Estimates for ideal, clean interfaces

Pm-3m TbMg(100) on Fm-3m Rh2P(110) was studied in surrogate r²SCAN+rVV10, where its ideal work of separation equals 3.67 J/m^2.
YSi(111) with an Y(0001) overlayer was studied in surrogate r²SCAN+rVV10 (remark: this method has passed no lab check, and failed one on pairs that react), where its ideal work of separation equals 2.09 J/m^2.